Q: What does ML-r²SCAN+rVV10 give for ZnGaY2 (I41/a, #88)?
A: The imaginary part of the interband dielectric function at 3 eV is 11.1.

Q: What does ML-DFT-r2SCAN give for ZnNi4Y2Ge3 (P-4m2, #115)?
A: The imaginary part of the interband dielectric function at 3 eV is 8.5.

Q: What does ML-DFT-r2SCAN give for Ru2Pt (R-3m)?
A: The imaginary part of the interband dielectric function at 3 eV is 20.0.

Task: estimate the ML-DFT-r2SCAN result for InGe (C2/m, #12).
Answer: imaginary part of the interband dielectric function at 3 eV 20.6